Surrogate-model predictions

* ordered Hf₀.₅Zr₀.₅O₂ (Pc), N-vacancy pair (N_O–Vac_Zr), compositionally ordered alloy: ML-predicted DFT-HSE06 binding energy (energy released on pairing) for (N_O-Vac_Zr)• formed from N_O•• + Vac_Zr′ 4.98 eV
* indium monophosphide, S-K pair (S_P–Kᵢ): surrogate DFT-HSE06 binding energy (energy released on pairing) for neutral defects -0.35 eV
* diamond cubic Si (Fd-3m), F on Si's site next to N on Si's site: estimated DFT-HSE06 binding energy (energy released on pairing) for (F_Si-N_Si)• formed from F_Si• + N_Si× 3.1 eV
* alpha-quartz silicon(IV) oxide, vacancy-Fe pair (Vac_Si–Feᵢ): ML-DFT-HSE06 binding energy (energy released on pairing) for Fermi energy at the conduction band edge 1.92 eV
* wurtzite AlN (P63mc), C on N's site next to interstitial C: ML-predicted DFT-HSE06 binding energy (energy released on pairing) for (C_N-Cᵢ)• formed from C_N× + Cᵢ• 3.65 eV
* ferroelectric orthorhombic hafnium(IV) oxide, Y-O pair (Y_Hf–Oᵢ): ML-DFT-HSE06 binding energy (energy released on pairing) for (Y_Hf-Oᵢ)′′′ formed from Y_Hf′ + Oᵢ′′ 0.12 eV
* gallium monophosphide, Se-vacancy pair (Se_P–Vac_Ga): estimated DFT-HSE06 binding energy (energy released on pairing) for (Se_P-Vac_Ga)′′ formed from Se_P• + Vac_Ga′′′ 1.75 eV
* hexagonal La2O3 (P-3m1), C on La's site next to Cl on O's site: surrogate DFT-HSE06 binding energy (energy released on pairing) for (C_La-Cl_O)•••• formed from C_La••• + Cl_O• 1.32 eV
* diamond (carbon), P-Fe pair (P_C–Feᵢ): ML-predicted DFT-HSE06 binding energy (energy released on pairing) for (P_C-Feᵢ)× formed from P_C× + Feᵢ× 1.75 eV
* wurtzite ZnO (P63mc), Te on O's site next to interstitial N: ML-estimated DFT-HSE06 binding energy (energy released on pairing) for (Te_O-Nᵢ)• formed from Te_O× + Nᵢ• 0.34 eV
* cubic yttrium sesquioxide, P-vacancy pair (P_O–Vac_Y): ML-predicted DFT-HSE06 binding energy (energy released on pairing) for (P_O-Vac_Y)′′′′ formed from P_O′ + Vac_Y′′′ -0.2 eV
* aluminium arsenide, Nb-O pair (Nb_Al–O_As): surrogate DFT-HSE06 binding energy (energy released on pairing) for neutral defects 1.13 eV